# Properties predicted by machine learning for known or invented materials (not first-principles results)

When amorphous gallium-germanium-tellurium (26 at.% Ga, 51 at.% Ge and 23 at.% Te) is calculated with ML-r²SCAN+rVV10 (remark: a learned potential made the glass), the material density is 5.38 g/cm3. When a-Si26Ge11.2O39.6N23.2 is calculated with ML-r²SCAN+rVV10 (remark: a learned potential made the glass), the material density is 3.14 g/cm3. When a-Sn-In-W-O (cation ratio Sn:In:W = 50:38:12) is calculated with ML-r²SCAN+rVV10 (remark: a learned potential made the glass), the material density is 6.77 g/cm3. When amorphous germanium-phosphorus-tellurium (13 at.% Ge, 44 at.% P and 43 at.% Te) is calculated with ML-r²SCAN+rVV10 (remark: a learned potential made the glass), the material density is 4.58 g/cm3. We ran ML-r²SCAN+rVV10 on amorphous silver-selenium (9 at.% Ag and 91 at.% Se) (remark: a learned potential made the glass) and found that its material density is 4.77 g/cm3. We ran ML-r²SCAN+rVV10 on a-Si25.7B7.6Y2.9O56.7N7 (remark: a learned potential made the glass) and found that its material density is 2.49 g/cm3. When a-Bi23.9Si12.9Ca2.3O54.8N6.1 is calculated with ML-r²SCAN+rVV10 (remark: a learned potential made the glass), the material density is 6.61 g/cm3. We ran ML-r²SCAN+rVV10 on a-Si37.6Y2O24.8N35.6 (remark: a learned potential made the glass) and found that its material density is 2.95 g/cm3.